At the ML-HSE06 level, F at the S position (F_S) in Np₂H₄S [#166] (remark: further charges may be stable) shows an E(1+/0) - E_VBM of 1.65 eV. At the ML-r2SCAN+rVV10 with HSE06 band edges level, the Se self-interstitial (Seᵢ) in Zn₄SSe₃ [#215] (remark: further charges may be stable) shows an E(1+/0) - E_VBM of 0.46 eV. According to ML-r2SCAN with HSE06 band edges, a Sb monovacancy (V_Sb) in BaMgSb₂O₇ [#40] (remark: further charges may be stable) has an E(1+/0) - E_VBM of 1.42 eV. At the ML-HSE06 level, S vacancy in RbCu3S2 [P-3m1] (remark: further charges may be stable) shows an E(1+/0) - E_VBM of 0.25 eV. According to ML-DD-RSH-CAM, Sn at the Cd position (Sn_Cd) in MgCdTe₂ [#115] (remark: further charges may be stable) has an E(1+/0) - E_VBM of 1.46 eV. According to ML-HSE06, Al at the Zn position (Al_Zn) in BaLaZnRuO₆ [#1] (remark: further charges may be stable) has an E(1+/0) - E_VBM of 2.27 eV. At the ML-r2SCAN with HSE06 band edges level, P at the N position (P_N) in magnesium cyanamide [#194] (remark: further charges may be stable) shows an E(1+/0) - E_VBM of 0.87 eV. At the ML-r2SCAN with HSE06 band edges level, N on H's site in C6H6N4O4 [P-1] (remark: further charges may be stable) shows an E(1+/0) - E_VBM of 0.61 eV. At the ML-r2SCAN with HSE06 band edges level, Nb on Lu's site in Lu2O3 [Ia-3] (remark: further charges may be stable) shows an E(1+/0) - E_VBM of 4.00 eV. At the ML-HSE06 level, Cu on Be's site in Cu2BeSiS4 [I-4] (remark: further charges may be stable) shows an E(1+/0) - E_VBM of 0.01 eV. According to ML-r2SCAN with HSE06 band edges, Te on As's site in PtAs2 [Pa-3] (remark: further charges may be stable) has an E(1+/0) - E_VBM of 0.58 eV. At the ML-r2SCAN with HSE06 band edges level, Li at the Sr position (Li_Sr) in SrAg₂Se₂ [#166] (remark: further charges may be stable) shows an E(1+/0) - E_VBM of 0.01 eV. According to ML-DD-RSH-CAM, an O monovacancy (V_O) in BaGa₂O₆ [#64] (remark: further charges may be stable) has an E(1+/0) - E_VBM of 2.56 eV. According to ML-HSE06, Ni on Cu's site in CuAl3As2S2 [P-4m2] (remark: further charges may be stable) has an E(1+/0) - E_VBM of 0.67 eV. According to ML-r2SCAN+rVV10 with HSE06 band edges, a Sb-on-B antisite defect (Sb_B) in BAl₃Sb₄ [#215] (remark: further charges may be stable) has an E(1+/0) - E_VBM of 0.79 eV. According to ML-r2SCAN, Ge at the Al position (Ge_Al) in aluminum nitride [#186] (remark: further charges may be stable) has an E(1+/0) - E_VBM of 4.68 eV.